Estimated by a model fitted to DFT

Formula & Theory & Remark & Work of separation [J/m²] \\
\hline
R-3 MgTiO3(0001) on Pnma SrCaSn(001) & ML-estimated r2SCAN+rVV10 & - & 1.7 \\
Nb3B2(100) [P4/mbm] grown on Ni5Ge3(100) [C2] & ML-estimated r2SCAN+rVV10 & - & 4.4 \\
P63/mcm Nb5N6(10-10) on Im-3m Cr(110) & ML-estimated r2SCAN+rVV10 & - & 3.6 \\
CeO2(111) [Fm-3m] grown on BaAu2P4(001) [Fddd] & ML-estimated r2SCAN+rVV10 & - & 1 \\
K2Pt(110) [Fm-3m] grown on ZnSnSb2(110) [I-42d] & ML-estimated r2SCAN+rVV10 & - & 1 \\
Au(100) [Fm-3m] grown on MoO2(010) [P21/c] & ML-estimated r2SCAN+rVV10 & - & 0.7 \\
Zn(0001) on HfGeO4(112) (scheelite structure) & ML-estimated r2SCAN+rVV10 & this method failed a lab check: a work of adhesion's change between two substrates & 1.1 \\
Fm-3m Ir(110) on P21/m Zn3Mo2O9(001) & ML-estimated r2SCAN+rVV10 & this method failed a lab check: work of separation & 1.6 \\
Cu(111) [Fm-3m] grown on BiSe2(100) [C2/m] & ML-estimated r2SCAN+rVV10 & this method failed a lab check: work of separation & 1.7 \\
MnSb(10-11) [P63/mmc] grown on HfRu(100) [Pm-3m] & ML-estimated r2SCAN+rVV10 & - & 3.4 \\
V(110) [Im-3m] grown on SrCuAs(11-20) [P63/mmc] & ML-estimated r2SCAN+rVV10 & this method failed a lab check: work of separation & 2.4 \\
P21/c MoO2(100) on Pnma Pd3B(001) & ML-estimated r2SCAN+rVV10 & - & 1.5 \\
TiH2(101) [I4/mmm] grown on TiN(100) [Fm-3m] & ML-estimated r2SCAN+rVV10 & - & 1.5 \\
Cmcm TaB(010) on P42/mnm MgF2(110) & ML-estimated r2SCAN+rVV10 & this method failed a lab check: work of separation & 1.4 \\
MgAu(111) [Pm-3m] grown on Ni2In3(01-11) [P-3m1] & ML-estimated r2SCAN+rVV10 & - & 1.9 \\
NdMg2(110) [Fd-3m] grown on PdHg(110) [P4/mmm] & ML-estimated r2SCAN+rVV10 & - & 2.3 \\